Machine-learning estimates for known or invented materials (not calculations).

With ML-r2SCAN, we obtain for amorphous SiO2/HfO2 with an oxide layer of 75% Al and 25% Na (remark: a learned potential made the glass; this method failed a lab check; the HfO2 is largely crystalline) a threshold voltage shift of -0.460 V. Calculations on triclinic N6H2O2Cl4·3H2O (P-1) with ML-r2SCAN+rVV10 yield an average electron effective mass of 4.4 m₀. With ML-r2SCAN+rVV10 with HSE06 band edges, we obtain for cubic LaMg(111)/cubic GeTe(111) (remark: this method failed a lab check) an n-type Schottky barrier of 0.12 eV. Calculations on RbH2PO4 (I-42d) with ML-r2SCAN+U (remark: without LO-TO splitting) yield a maximum zone-center phonon frequency (no LO-TO splitting) of 2796 cm^-1. With ML-r2SCAN and r2SCAN+rVV10, we obtain for monoclinic SnNbO3F (P21/c) a high-frequency dielectric constant of 4.93. Calculations on the CoAl(110)/TeO2(101) interface with ML-r2SCAN+rVV10 with HSE06 band edges yield an n-type Schottky barrier of 1.71 eV. With ML-RPBE, we obtain for a (110)-oriented cubic Ba3LaB24 surface (Im-3m) an adsorption energy of atomic hydrogen at the GGA-RPBE level of -0.87 eV. Calculations on orthorhombic AlCu5S4 (Pmmn) with ML-r2SCAN yield a predicted energy gap of 0.70 eV. With an ML model of a dielectric-dependent hybrid + spin-orbit coupling, we obtain for Sr0.5Ca0.5Zr0.75Hf0.25O3/SrTi0.75Ge0.25O3 on SrGeO3(001) (remark: this method failed a lab check) a valence band offset E_v(Sr0.5Ca0.5Zr0.75Hf0.25O3) − E_v(SrTi0.75Ge0.25O3) of -0.46 eV. With ML-DD-RSH-CAM, we obtain for the point defect B(S) in rhombohedral CS (R-3m) (remark: further charges may be stable) a trap level E_t − E_v (0/−1) of 1.90 eV. Calculations on monoclinic AlZn3CoS6 (Cm) with ML-r2SCAN and r2SCAN+rVV10 yield a high-frequency dielectric constant of 6.51. Calculations on the trigonal SrMg2N2(0001)/cubic InP(100) heterojunction, fit 2 with ML-r2SCAN+rVV10 with HSE06 band edges yield a valence band offset E_v(SrMg2N2) − E_v(InP) of -0.16 eV. With ML-r2SCAN, we obtain for triclinic Y17Zr6MoO36 (P1) a predicted energy gap of 0.69 eV. With ML-r2SCAN+rVV10, we obtain for orthorhombic MgP2 (Cmc21) (temperature: 300) an isotopically pure average lattice thermal conductivity at 300 K (r2SCAN, BTE) of 7.2 W/mK. Calculations on amorphous AlSiLaOx (Al:Si:La = 57:24:19) with ML-r2SCAN with HSE06's shift (remark: a learned potential made the glass; this method failed a lab check) yield a predicted Tauc gap energy E_T of 6.44 eV. With ML-r2SCAN, we obtain for a (111)-oriented orthorhombic Ba2ZrO4 surface (Pbam) an ionization potential of 3.83 eV. Calculations on LuP5O14 (C2/c) with ML-r2SCAN (remark: without LO-TO splitting) yield a maximum zone-center phonon frequency (no LO-TO splitting) of 1403 cm^-1. With ML-r2SCAN, we obtain for a (112)-oriented tetragonal Ta2VRh surface (P4/mmm) a surface energy γ of 2.74 J m⁻². Calculations on cubic LaPd3(100)/monoclinic Cu2GeSe3(010) with ML-r2SCAN+rVV10 with HSE06 band edges (remark: this method failed a lab check) yield an n-type Schottky barrier of -0.05 eV. Calculations on monolayer MoSSe (S side down) on Au(110) with ML-r2SCAN+rVV10 yield a W_ad (unrelaxed) of 0.83 J m⁻². Calculations on rhombohedral K2RaLaAsS3 (R3m) with ML-r2SCAN and r2SCAN+rVV10 yield a total (electronic + ionic) dielectric constant of 11.7. With ML-HSE06 + spin-orbit coupling, we obtain for In0.8125Al0.1875As0.625P0.375/In0.25Al0.75As on GaAs(001) (remark: this method failed a lab check) a conduction band offset E_c(In0.25Al0.75As) − E_c(In0.8125Al0.1875As0.625P0.375) of 0.38 eV. Calculations on rhombohedral LiIO3 (R3c) with ML-r2SCAN yield a modulus of elasticity in shear of 24.9 GPa. Calculations on monoclinic CaInAlTiO6 (Pc) with ML-r2SCAN yield an optical dielectric constant calculated with r2SCAN of 4.56. Calculations on a (001)-oriented tetragonal CaCu8P4 surface (I4/m) with ML-r2SCAN yield a work function φ of 4.50 eV. With ML-r2SCAN, we obtain for Li4Ca5AgP4O18 (C2/m) an average electron effective mass of 7.0 m₀. Calculations on the point defect V(Ga) in orthorhombic InGaS3 (Cmc21) (at the chemical potential limit most favorable to the defect) with ML-r2SCAN+rVV10 with HSE06 band edges (remark: further charges may be stable) yield a midgap formation energy of 2.09 eV. With ML-HSE06, we obtain for rhombohedral InCr2VO6 (R3) a high-frequency dielectric constant of 4.93. With ML-r2SCAN, we obtain for a dilute Ru solute in Cr (P63/mmc) a solution energy E_sol (elemental solute reference) of 0.19 eV. Calculations on Zr in Pt at 750 K with ML-r2SCAN yield a Gibbs energy of GB segregation of -0.16 eV. With ML-RPBE, we obtain for a (0001)-oriented hexagonal VIrGe surface (P-6m2) a *CO adsorption energy ΔE from RPBE of -1.61 eV. With ML-HSE06, we obtain for triclinic C14H18Cl2N2Mo (P-1) a predicted energy gap of 2.49 eV.